Calculated results with some random noise added

Formula, Space group, System, Theory, Result
h-BN, P63/mmc, C on N's site next to C on N's site, approximate HSE06, energy of the 0/-1 transition below the conduction band bottom 3.52 eV
polar orthorhombic HfO2, Pca21, substitutional C on the O site in the first coordination shell of a single O vacancy, approximate HSE06, reaction energy gain for C_O(-2) + v_O(-2) → C_O–v_O(-4) 0.48 eV